Neither calculated nor measured, every value below is a machine-learned model's estimate of what the named method would find. Some random noise has been added.

Property: interstitial trapping energy (energy before capture minus energy after, neutral charge states throughout); system: the complex formed when interstitial Nb joins the vacancy-dopant cluster Bi4V in silicon; ML-predicted HSE06 value: about 0.2 eV.
Going by ML-predicted HSE06, the pair binding energy (energy of the isolated neutral defects minus that of the neutral pair) for Ag on a host lattice site directly beside the N_i defect in Ge (Fd-3m) should be 0.9 eV.
With the ML-predicted HSE06 functional, the pairing energy (isolated neutral defects minus neutral pair, positive if bound) for the Li_i defect and interstitial B side by side in HfO2 (P21/c) works out to 0.25 eV.
In the case of an interstitial C atom paired with vanadium on the Hf sublattice at nearest-neighbour distance in HfSiO4 (I41/amd), the neutral complex binding energy from ML-predicted HSE06 is 4.66 eV.
Estimated neutral binding energy (referenced to the two isolated neutral defects, positive if pairing is favoured) for the nearest-neighbour pair of one Zr atom in an interstitial position and an extra H atom between lattice sites in anatase TiO2 (ML-predicted HSE06): about -0.30 eV.
For the Sn-on-Si substitution as a nearest neighbour of one Cd atom in place of a host Ge atom in SiGe, the ML-predicted HSE06 neutral-state binding energy is 0.2 eV.
The ML-predicted r2SCAN functional places the segregation energy per atom (most stable interface position minus a position inside the semiconductor) for a substitutional Sn atom at the junction of La5Si3 (relaxed from COD 1531377) and Si(001) (remark: an idealized interface) at -0.3 eV.
Within the ML-predicted HSE06 approximation, the binding energy (neutral pair relative to its separate neutral parts, positive if bound) for the S interstitial in the first coordination shell of a substitutional Na atom in Si takes the value about 3.2 eV.
For the first-neighbour pair formed by a vacancy on the O sublattice and the Ta interstitial in rhombohedral LaAlO3 (remark: all defects neutral), the ML-predicted HSE06 pairwise binding energy is 2.2 eV.
The ML-predicted HSE06 data give the neutral-pair binding energy (positive when the pair is more stable than its separate neutral parts) for SiGe, ordered as zinc blende (the real alloy is random) with a single Pd atom replacing Si sitting right next to substitutional Ag on the Ge site as 0.8 eV.
Evaluating the segregation energy (energy change on moving the dopant from inside the semiconductor to its most stable interface site) for the Ta2C/Ge(111) heterointerface hosting an interstitial Zr atom (remark: an idealized interface) with ML-predicted r2SCAN gives about -2.4 eV.
ML-predicted r2SCAN+rVV10 relaxed work of adhesion for a film of In(101) on ZrO2(001) (baddeleyite structure) with 12.7 atoms/nm² of B at the interface (remark: this method failed a lab check: a work of adhesion's change between two substrates): 0.5 J/m².
The ML-predicted HSE06 functional places the trapping energy (energy released when the neutral cluster binds one more neutral interstitial) for a vacancy whose nearest neighbours include four Be in silicon with one W atom in an interstitial position attached at 2.54 eV.
